Estimates from a network trained on simulations for possibly hypothetical materials (not simulated directly)

A H(i) center in orthorhombic Ag2SnSe2S in Cmc21, #36 (Δμ at the growth limit of lowest defect ΔHf) was studied in ML-r²SCAN+rVV10 with HSE06 band edges (remark: further charges may be stable), where its defect formation energy E^f for a mid-gap Fermi level equals 1.0 eV.

O vacancy in GdTaO4 in C2/c (in the growth that favours it most) was studied in ML-r²SCAN with HSE06 band edges (remark: further charges may be stable), where its defect formation energy E^f for a mid-gap Fermi level equals 0.0 eV.

Sn on F's site in NaPF6 in R-3 (in the growth that favours it most) was studied in ML-r²SCAN with HSE06 band edges (remark: further charges may be stable), where its defect formation energy E^f for a mid-gap Fermi level equals 3.3 eV.

A Cl(S) center in rhombohedral S in R-3, #148 (Δμ at the growth limit of lowest defect ΔHf) was studied in ML-r²SCAN+rVV10 with HSE06 band edges (remark: further charges may be stable), where its defect formation energy E^f for a mid-gap Fermi level equals 1.5 eV.